{"formula": "cubic Bi₄Pd₃La₃", "sg": "I4̄3d, #220", "case": "Bi and Pd on each other's sites, charge: 0", "xc": "ML-r²SCAN+rVV10", "energy to exchange two nearby atoms [eV]": 2.52}
{"formula": "monoclinic Be₂Si₃O₈", "sg": "C2, #5", "xc": "ML-r2SCAN", "static dielectric constant": 4.77}